Machine-learning estimates, not calculations

Formula, Method, Remark, Result
film of MnBi(10-10) on B2O3(01-11), ML-predicted r2SCAN+rVV10, this method failed a lab check: work of separation, interface separation energy 0.22 J m⁻²
film of TaTe4(100) on PrH2(110), ML-predicted r2SCAN+rVV10, -, interface separation energy 1.25 J m⁻²
Fm-3m HfN(100) on Pnma MgB4(101), ML-predicted r2SCAN+rVV10, this method failed a lab check: work of separation, interface separation energy 2.23 J m⁻²
CuAu(101) in contact with B-terminated aluminium diboride-structured MgB2(10−14), ML-predicted r2SCAN+rVV10, "this method has passed no lab check, and failed one on pairs that react", work of interfacial separation per unit area 2.15 J m⁻²
P6/mmm HfB2(10-11) on P6/mmm YSi2(10-11), ML-predicted r2SCAN+rVV10, -, interface separation energy 2.27 J m⁻²
film of ScB12(111) on CaSb2O6(11-20), ML-predicted r2SCAN+rVV10, this method failed a lab check: work of separation, interface separation energy 3.74 J m⁻²
film of ZrSi2(010) on Sb2Te3(0001), ML-predicted r2SCAN+rVV10, this method failed a lab check: work of separation, interface separation energy 1.81 J m⁻²
film of Co2FeAl(110) on orthorhombic CaSnO3(001), ML-predicted r2SCAN+rVV10, this method failed a lab check: work of separation, interface separation energy 2.19 J m⁻²